Machine-learning estimates, not calculations

monoclinic HfO2, Al at a site normally held by Hf immediately neighbouring a vacancy on the Hf sublattice
functional: surrogate HSE06
remark: shallow levels aren't counted
transition level above valence band (-3/-5): 2.46 eV